Machine-learning estimates, not calculations

ML-estimated HSE06 run on monoclinic HfO2 (P21/c), Lu_Hf-V_Hf pair finished: energy lowering upon pairing, Lu_Hf(-1) + v_Hf(-4) → Lu_Hf–v_Hf(-5) = -0.67 eV
surrogate HSE06 run on bixbyite In2O3, Cd_In-F_O pair (remark: shallow levels aren't counted) finished: thermodynamic charge transition level (+1/0) from the valence band = 0.4 eV